Compound, Symmetry, Theory, Bulk elastic modulus [GPa]
CdBe2Te2S, Cmc21, ML-r2SCAN+rVV10, 62